Formula	Space group	Method	Modulus of elasticity in shear [GPa]
Er4Sc3Si2	Cmmm	ML-DFT-r2SCAN	41.7